Surrogate-model predictions

According to estimated r²SCAN+rVV10, tetragonal AgYTe$_2$ (001)/orthorhombic Y$_3$TaO$_7$ (010) has a work per unit area to separate the interface into two free surfaces of 1.22 J/m2.
At the estimated r²SCAN+rVV10 level, hexagonal Ho (10$\bar{1}$0)/tetragonal TaNi$_2$ (112) shows a work per unit area to separate the interface into two free surfaces of 4.05 J/m2.
According to estimated r²SCAN+rVV10, tetragonal TiAlN$_2$ (001) [rock salt (100)]/tetragonal ZnGeAs$_2$ (100) (remark: this method failed a lab check: work of separation) has a work per unit area to separate the interface into two free surfaces of 1.9 J/m2.
At the estimated r²SCAN+rVV10 level, P6/mmm VB2(10-11) on Fm-3m NaF(100) (remark: this method failed a lab check: work of separation) shows a work per unit area to separate the interface into two free surfaces of 0.36 J/m2.
According to estimated r²SCAN+rVV10, I-42d CuInTe2(110) on P6222 CrSi2(10-10) has a work per unit area to separate the interface into two free surfaces of 1.75 J/m2.
According to estimated r²SCAN+rVV10, tetragonal MoSi$_2$ (001)/tetragonal Ba$_2$ZnN$_2$ (101) (remark: this method failed a lab check: work of separation) has a work per unit area to separate the interface into two free surfaces of 0.67 J/m2.
According to estimated r²SCAN+rVV10, trigonal TiTe$_2$ (0001)/trigonal Sb$_2$Te (0001) has a work per unit area to separate the interface into two free surfaces of 0.28 J/m2.
According to estimated r²SCAN+rVV10, cubic CaS (100)/cubic TlBr (110) has a work per unit area to separate the interface into two free surfaces of 0.4 J/m2.
According to estimated r²SCAN+rVV10, CuPd(110) on BaO(110) (rock salt structure) (remark: this method failed a lab check: a work of adhesion's change between two substrates) has a reversible work per unit area to separate the interface into two free surfaces of 1.36 J/m2.
According to estimated r²SCAN+rVV10, Pm-3m HfRu(110) on Pm-3n Nb3Sn(110) has a work per unit area to separate the interface into two free surfaces of 4.05 J/m2.
According to estimated r²SCAN+rVV10, hexagonal NbB$_2$ (10$\bar{1}$1)/orthorhombic FeAl$_6$ (100) has a work per unit area to separate the interface into two free surfaces of 2.44 J/m2.
At the estimated r²SCAN+rVV10 level, cubic ZrIr$_3$ (100)/tetragonal TaNi$_2$ (001) shows a work per unit area to separate the interface into two free surfaces of 5.28 J/m2.
According to estimated r²SCAN+rVV10, trigonal Co$_2$AlSi$_2$ (11$\bar{2}$0)/cubic YPtSb (100) (remark: this method failed a lab check: work of separation) has a work per unit area to separate the interface into two free surfaces of 2.04 J/m2.
At the estimated r²SCAN+rVV10 level, orthorhombic BaCu$_2$S$_2$ (101)/trigonal Pr$_2$O$_3$ (01$\bar{1}$1) shows a work per unit area to separate the interface into two free surfaces of 1.24 J/m2.
At the estimated r²SCAN+rVV10 level, cubic Bi$_2$Ir$_2$O$_7$ (110)/cubic LaZn (110) shows a work per unit area to separate the interface into two free surfaces of 3.9 J/m2.
At the estimated r²SCAN+rVV10 level, orthorhombic SnS (100)/tetragonal Ag$_2$BaGeS$_4$ (100) shows a work per unit area to separate the interface into two free surfaces of 0.29 J/m2.
At the estimated r²SCAN+rVV10 level, Cr(110) on W5Si3(101) (W5Si3 structure) (remark: this method has passed no lab check, and failed one on pairs that react) shows a reversible work per unit area to separate the interface into two free surfaces of 3.96 J/m2.
At the estimated r²SCAN+rVV10 level, Fd-3m C(100) on Fm-3m KI(100) shows a work per unit area to separate the interface into two free surfaces of 0.6 J/m2.
At the estimated r²SCAN+rVV10 level, cubic V$_3$Sb (111)/monoclinic MnPS$_3$ (001) (remark: this method failed a lab check: work of separation) shows a work per unit area to separate the interface into two free surfaces of 2.48 J/m2.
According to estimated r²SCAN+rVV10, Cmcm MgTi2O5(110) on Cmc21 Zn2PN3(100) has a work per unit area to separate the interface into two free surfaces of 1.42 J/m2.
At the estimated r²SCAN+rVV10 level, Pm-3m ZrRu(110) on F-43m BAs(110) (remark: this method failed a lab check: work of separation) shows a work per unit area to separate the interface into two free surfaces of 3.55 J/m2.
According to estimated r²SCAN+rVV10, P4/mbm Ta3B2(111) on P63/mmc Zr(0001) has a work per unit area to separate the interface into two free surfaces of 4.51 J/m2.
According to estimated r²SCAN+rVV10, cubic YZn (100)/tetragonal PtS (001) (remark: this method failed a lab check: work of separation) has a work per unit area to separate the interface into two free surfaces of 3.84 J/m2.
According to estimated r²SCAN+rVV10, orthorhombic Gd$_3$GaO$_6$ (110)/cubic K$_3$OI (110) has a work per unit area to separate the interface into two free surfaces of 1.13 J/m2.
According to estimated r²SCAN+rVV10, cubic V$_3$Si (100)/orthorhombic AuSn$_4$ (010) has a work per unit area to separate the interface into two free surfaces of 2.42 J/m2.
At the estimated r²SCAN+rVV10 level, rhombohedral Sb (0001)/cubic InTe (111) shows a work per unit area to separate the interface into two free surfaces of 0.76 J/m2.
At the estimated r²SCAN+rVV10 level, Immm V3B4(110) on R-3m LiRhO2(10-14) (remark: this method failed a lab check: work of separation) shows a work per unit area to separate the interface into two free surfaces of 3.72 J/m2.
At the estimated r²SCAN+rVV10 level, tetragonal BaHCl (001)/monoclinic TiS$_3$ (001) shows a work per unit area to separate the interface into two free surfaces of 0.3 J/m2.
According to estimated r²SCAN+rVV10, orthorhombic Nb$_3$B$_4$ (001)/cubic Ra (100) has a work per unit area to separate the interface into two free surfaces of 1.08 J/m2.
At the estimated r²SCAN+rVV10 level, Immm Nb3B4(001) on P212121 Ag2SiO3(010) (remark: this method failed a lab check: work of separation) shows a work per unit area to separate the interface into two free surfaces of 2.73 J/m2.
At the estimated r²SCAN+rVV10 level, cubic SrHg (110)/monoclinic LaTaO$_4$ (100) (remark: this method failed a lab check: work of separation) shows a work per unit area to separate the interface into two free surfaces of 1.34 J/m2.
At the estimated r²SCAN+rVV10 level, hexagonal Ru (0001)/cubic Mo$_3$Si (100) shows a work per unit area to separate the interface into two free surfaces of 4.88 J/m2.